A machine-learned model estimated all of the following values to approximate the stated functional; they are not calculations or measurements. Some random noise has been added.

Estimated binding energy (positive if they attract) (between neutral defects) for Fe on Ge's site next to interstitial Li in zinc-blende SiGe (F-43m, an ordered alloy) (surrogate HSE06 hybrid DFT): about 1.8 eV.
The surrogate r2SCAN meta-GGA value of the best-site segregation energy for an interstitial zirconium atom placed at the Ti-on-SiGe(001) interface (remark: an idealized interface) is about -3.5 eV.
Here the pairing energy (energy cost of separating the pair) for neutral defects for a nearest-neighbor Li_i–Ru_Si pair in diamond cubic Si (Fd-3m, #227) is given by surrogate HSE06 hybrid DFT as 1.06 eV.
Based on surrogate r2SCAN meta-GGA, the interface segregation energy (lowest-energy interface site minus semiconductor bulk site) for an interface between Mo and SiGe(110) containing aluminum on a host lattice site (remark: an idealized interface) is estimated at -0.5 eV.
For the binding energy of the complex (neutral defects, energy cost of separating the pair) of the gold–oxygen complex (Au_W–O_Se) in 2H-tungsten diselenide (#194), surrogate HSE06 hybrid DFT yields 0.6 eV.
The surrogate r2SCAN meta-GGA number for the interfacial segregation energy (energy at the preferred interface site, taking the semiconductor interior as zero) of sulfur at an interstitial site at the buried interface of Ni3Sn4-covered Ge(110) (remark: an idealized interface) is -3.0 eV.
Note that the surrogate r2SCAN meta-GGA separation energy per unit area (after relaxation, impurity kept on the side that minimizes the energy) for the Cu(111)-on-WO3(010) (monoclinic tungsten trioxide structure) interface carrying sulfur at 7.2 atoms per nm² (remark: not checked against measurements) is 0.1 J/m².
The short answer is that the surrogate r2SCAN meta-GGA interface segregation energy for aluminum on the Ge sublattice at the interface of Ca2In on Ge(110) (remark: an idealized interface) is about -0.8 eV.
Within surrogate HSE06 hybrid DFT, the complex binding energy (positive = bound) for neutral pair from neutral constituents for interstitial Na next to interstitial Pd in diamond cubic Si (Fd-3m) comes to 0.86 eV.
Modelling As on S's site next to interstitial W in 2H-MoS2 (P63/mmc) with surrogate HSE06 hybrid DFT, one finds that the complex binding energy (positive if bound) for neutral pair from neutral constituents is 1.72 eV.
Entry for the Se_Ge–Ag_i complex in Ge: surrogate HSE06 hybrid DFT binding energy (positive if they attract) (between neutral defects) = 0.62 eV.
As for the Nb(110)-on-TiN(001) (rock salt structure) interface carrying hydrogen at an areal density of 4.5 nm^-2 (remark: not checked against measurements), the interfacial work of separation with surrogate r2SCAN meta-GGA comes out at 1.5 J/m².
The predicted impurity-modified work of separation for the Pb(001)/TiO2-terminated SrTiO3(001) (cubic perovskite structure) boundary decorated with oxygen impurities at 9.9e14 cm⁻² (remark: this method failed a lab check: a work of adhesion's change between two substrates), using surrogate r2SCAN+rVV10, is 0.4 J/m².
The surrogate r2SCAN meta-GGA separation energy per unit area (after relaxation, impurity kept on the side that minimizes the energy) for a layer of Sc(0001) on a substrate of In2O3(110) (bixbyite structure) with 1.20 ML of oxygen sandwiched between them (remark: not checked against measurements) is about 4.88 J/m².
